Provenance: each value below was estimated by a machine-learned model emulating the named method, and none was calculated or measured. Some random noise has been added.

For the interface segregation energy of O at an interstitial site at the interface between BaGe (relaxed from COD 2311050) and Si(111) (remark: an idealized interface), surrogate r2SCAN yields -1.75 eV.
Q: What is the surrogate HSE06 attachment energy (one extra neutral interstitial joining a neutral cluster, positive if bound) for an interstitial O atom bound to a vacant site bordered by two As in substitutional positions in Ge (Fd-3m)? A: 1.70 eV.
Note on Sn on the Si sublattice sitting between the TaCr2 film and the Si(111) surface (remark: an idealized interface): segregation energy (energy change on moving the dopant from inside the semiconductor to its most stable interface site) with surrogate r2SCAN is 0.0 eV.
In the surrogate r2SCAN description of the Nb(110)/A-type sesquioxide-type La2O3(0001) boundary decorated with N at a dose of 6.4e14 cm^-2 (remark: not checked against measurements), the relaxed work of adhesion is 1.27 J/m2.
The surrogate r2SCAN value of the interface segregation energy for W at an interstitial site at the interface of Sr5Ge3 (relaxed from COD 8101451) on SiGe(001) (remark: an idealized interface) is about -1.32 eV.
